Estimates from a network trained on simulations (not simulated directly).

ML-r²SCAN predicts that amorphous SiO2/HfO2 with a dipole layer of Y oxide (3.6×10¹⁴ cations/cm²) (remark: a learned potential made the glass; this method failed a lab check; the HfO2 is largely crystalline) has a threshold shift of -0.389 V.

ML-r²SCAN gives amorphous SiO2/HfO2 with an oxide layer of 75% Sc and 25% Y (remark: a learned potential made the glass; this method failed a lab check; the HfO2 is largely crystalline) a threshold shift of -0.188 V.

ML-r²SCAN gives amorphous SiO2/HfO2 with an oxide layer of 75% Pr and 25% Sr (remark: a learned potential made the glass; this method failed a lab check; the HfO2 is largely crystalline) a threshold shift of -0.798 V.

ML-r²SCAN predicts that amorphous SiO2/HfO2 with a mixed-oxide dipole layer (75% Bi, 25% Pa) (remark: a learned potential made the glass; this method failed a lab check; the HfO2 is largely crystalline) has a threshold shift of -0.551 V.

ML-r²SCAN predicts that amorphous SiO2/HfO2 with a mixed-oxide dipole layer (75% Ti, 25% La) (remark: a learned potential made the glass; this method failed a lab check; the HfO2 is largely crystalline) has a threshold shift of -0.219 V.

ML-r²SCAN gives amorphous SiO2/HfO2 with an oxide layer of 75% Al and 25% La (remark: a learned potential made the glass; this method failed a lab check; the HfO2 is largely crystalline) a threshold shift of -0.162 V.

ML-r²SCAN predicts that amorphous SiO2/HfO2 with a mixed-oxide dipole layer (50% Y, 50% Zr) (remark: a learned potential made the glass; this method failed a lab check; the HfO2 is largely crystalline) has a threshold shift of -0.230 V.

ML-r²SCAN gives amorphous SiO2/HfO2 with a mixed-oxide dipole layer (50% Lu, 50% W) (remark: a learned potential made the glass; this method failed a lab check; the HfO2 is largely crystalline) a threshold shift of -0.099 V.

ML-r²SCAN gives amorphous SiO2/HfO2 with an oxide layer of 75% Bi and 25% Nb (remark: a learned potential made the glass; this method failed a lab check; the HfO2 is largely crystalline) a threshold shift of -0.576 V.

ML-r²SCAN gives amorphous SiO2/HfO2 with an oxide layer of 75% Mg and 25% Eu (remark: a learned potential made the glass; this method failed a lab check; the HfO2 is largely crystalline) a threshold shift of -0.367 V.

ML-r²SCAN predicts that amorphous SiO2/HfO2 with a mixed-oxide dipole layer (75% Ca, 25% Ta) (remark: a learned potential made the glass; this method failed a lab check; the HfO2 is largely crystalline) has a threshold shift of -0.703 V.

ML-r²SCAN predicts that amorphous SiO2/HfO2 with a mixed-oxide dipole layer (75% Mg, 25% Ta) (remark: a learned potential made the glass; this method failed a lab check; the HfO2 is largely crystalline) has a threshold shift of -0.256 V.

ML-r²SCAN gives amorphous SiO2/HfO2 with a mixed-oxide dipole layer (75% V, 25% Ge) (remark: a learned potential made the glass; this method failed a lab check; the HfO2 is largely crystalline) a threshold shift of -0.189 V.

ML-r²SCAN gives amorphous SiO2/HfO2 with a mixed-oxide dipole layer (50% Ge, 50% Bi) (remark: a learned potential made the glass; this method failed a lab check; the HfO2 is largely crystalline) a threshold shift of -0.491 V.

ML-r²SCAN gives amorphous SiO2/HfO2 with a mixed-oxide dipole layer (50% Cs, 50% Gd) (remark: a learned potential made the glass; this method failed a lab check; the HfO2 is largely crystalline) a threshold shift of -1.185 V.

ML-r²SCAN predicts that amorphous SiO2/HfO2 with a mixed-oxide dipole layer (50% Ce, 50% Na) (remark: a learned potential made the glass; this method failed a lab check; the HfO2 is largely crystalline) has a threshold shift of -0.973 V.

ML-r²SCAN predicts that amorphous SiO2/HfO2 with a mixed-oxide dipole layer (50% Be, 50% V) (remark: a learned potential made the glass; this method failed a lab check; the HfO2 is largely crystalline) has a threshold shift of -0.007 V.

ML-r²SCAN predicts that amorphous SiO2/HfO2 with an oxide layer of 75% Ti and 25% Na (remark: a learned potential made the glass; this method failed a lab check; the HfO2 is largely crystalline) has a threshold shift of -0.597 V.

ML-r²SCAN predicts that amorphous SiO2/HfO2 with a mixed-oxide dipole layer (75% Ti, 25% Al) (remark: a learned potential made the glass; this method failed a lab check; the HfO2 is largely crystalline) has a threshold shift of 0.006 V.

ML-r²SCAN gives amorphous SiO2/HfO2 with a mixed-oxide dipole layer (75% Ta, 25% Sc) (remark: a learned potential made the glass; this method failed a lab check; the HfO2 is largely crystalline) a threshold shift of -0.119 V.

ML-r²SCAN gives amorphous SiO2/HfO2 with an oxide layer of 75% Lu and 25% Be (remark: a learned potential made the glass; this method failed a lab check; the HfO2 is largely crystalline) a threshold shift of -0.202 V.

ML-r²SCAN gives amorphous SiO2/HfO2 with a mixed-oxide dipole layer (75% Mg, 25% Pr) (remark: a learned potential made the glass; this method failed a lab check; the HfO2 is largely crystalline) a threshold shift of -0.435 V.

ML-r²SCAN predicts that amorphous SiO2/HfO2 with a mixed-oxide dipole layer (50% Al, 50% Se) (remark: a learned potential made the glass; this method failed a lab check; the HfO2 is largely crystalline) has a threshold shift of -0.251 V.